Estimates for ideal, clean interfaces

{"compound": "silver(001) on Ti-terminated calcium titanate (010)", "method": "surrogate r2SCAN+rVV10", "remark": "this method failed a lab check: a work of adhesion's change between two substrates", "work of separation (WoS) [J m-2]": 0.9}
{"compound": "P3m1 CuScS2(11-20) on I-42m Cu2CdSnTe4(001)", "method": "surrogate r2SCAN+rVV10", "work of interfacial separation [J m-2]": 1}
{"compound": "film of Pnma Pt2Ge3(201) on P-3m1 hafnium ditelluride (0001)", "method": "surrogate r2SCAN+rVV10", "work of interfacial separation [J m-2]": 0.6}
{"compound": "P63/mmc Zn(0001) on Pm-3m AuZn(100)", "method": "surrogate r2SCAN+rVV10", "work of interfacial separation [J m-2]": 1.8}
{"compound": "P21/m Pt6Si5(001) on I4/mcm Zr2Si(211)", "method": "surrogate r2SCAN+rVV10", "work of interfacial separation [J m-2]": 3.6}
{"compound": "film of Fd-3m LuIr2(100) on P63mc gallium nitride (10-10)", "method": "surrogate r2SCAN+rVV10", "remark": "this method failed a lab check: work of separation", "work of interfacial separation [J m-2]": 3}
{"compound": "P21/c BaO2H2(001) on Immm LiC(101)", "method": "surrogate r2SCAN+rVV10", "work of interfacial separation [J m-2]": 0.7}
{"compound": "film of Pm-3m SrMg(110) on P63/mmc InGaO3(0001)", "method": "surrogate r2SCAN+rVV10", "remark": "this method failed a lab check: work of separation", "work of interfacial separation [J m-2]": 2.9}
{"compound": "film of Fm-3m silver(110) on R-3m calcium cyanamide (11-20)", "method": "surrogate r2SCAN+rVV10", "remark": "this method failed a lab check: work of separation", "work of interfacial separation [J m-2]": 0.7}
{"compound": "film of Pm-3m BaMoO3(100) on Pnma iridium monosilicide (011)", "method": "surrogate r2SCAN+rVV10", "work of interfacial separation [J m-2]": 2.2}
{"compound": "film of P4/mcc tantalum tetratelluride (100) on P21/c zirconia(11-1)", "method": "surrogate r2SCAN+rVV10", "remark": "this method failed a lab check: work of separation", "work of interfacial separation [J m-2]": 0.4}
{"compound": "film of P63/mcm Hf5Ge3(10-10) on I4/mmm Sr2ZnN2(001)", "method": "surrogate r2SCAN+rVV10", "remark": "this method failed a lab check: work of separation", "work of interfacial separation [J m-2]": 1.8}
{"compound": "film of Cmcm SrSn(010) on P213 RuGe(110)", "method": "surrogate r2SCAN+rVV10", "remark": "this method failed a lab check: work of separation", "work of interfacial separation [J m-2]": 1.5}
{"compound": "film of P4/nmm lanthanum oxyfluoride (100) on Pnma calcium zirconate (001)", "method": "surrogate r2SCAN+rVV10", "work of interfacial separation [J m-2]": 1.3}
{"compound": "film of R-3 Ba2BiSbO6(10-14) on Pnnm iron diselenide (010)", "method": "surrogate r2SCAN+rVV10", "work of interfacial separation [J m-2]": 0.8}
{"compound": "Au(001) on SiO2(001) (α-cristobalite structure)", "method": "surrogate r2SCAN+rVV10", "remark": "this method failed a lab check: a work of adhesion's change between two substrates", "work of separation (WoS) [J m-2]": 1.2}